ML estimates for possibly hypothetical materials (not calculations)

Crystal, Space group, Case, Functional, Remark, Result
Tl (0001)/rutile-structured RuO2 (100), -, -, ML-r²SCAN+rVV10, this method failed a lab check, interface separation energy 1.27 J/m2
Al2PtHf6, P-62m, -, ML-r2SCAN, -, compression modulus 130 GPa
K3Sb (10-10) (P63/mmc)/MgGeN2 (010) (Pna21) heterointerface, -, -, ML-r²SCAN+rVV10 with HSE06 band edges, -, VBO (film relative to the substrate) 2.20 eV
Rh2Sr2GeSi, P4mm, (113) surface plane, ML-r²SCAN+rVV10, -, work function 3.21 eV
TmGaO3, P63cm, "neutral O vacancy, O-rich", ML-r2SCAN, -, E_f 5.10 eV
HfBa2Te4, P42/ncm, -, ML-r2SCAN, -, predicted bandgap 0.61 eV
SrBi2SnO6, I4/mmm, -, ML-HSE06, -, low-frequency dielectric constant 68
Ca2CS4, Pnma, (100) surface plane, ML-r2SCAN, -, surface energy γ 0.39 J/m2
SbAs3Se6, P-1, "neutral point defect V_{As}, As-rich", ML-r²SCAN+rVV10, -, E_f 1.37 eV
InCsRb2F6, Fm-3m, -, ML-r2SCAN, -, r2SCAN-calculated ε_inf 2.07
CsLi2S3H3, P21/m, (100) surface plane, ML-r2SCAN, -, surface energy γ 0.16 J/m2
Ni9Al10Ge8, Cm, (001) surface, ML-r2SCAN, -, S adsorption energy (r2SCAN) -1.11 eV
Ir(001) on TeO2(101) (paratellurite structure), -, -, ML-r²SCAN+rVV10 with HSE06 band edges, -, Schottky barrier to the conduction band 2.12 eV
"a-Si–Ta–La–O–N (24.3 at.% Si, 7.5 at.% Ta, 2.4 at.% La, 55.2 at.% O and 10.5 at.% N)", -, -, an ML model of a learned potential, -, mass density (ρ) 3.83 g/cm³
SiS3, Imma, -, ML-GW (G0W0@r²SCAN), -, predicted bandgap 3.81 eV
Y3PdAl3, C2/m, (100) surface, ML-RPBE, -, RPBE-calculated hydrogen adsorption energy ΔE_H* -0.60 eV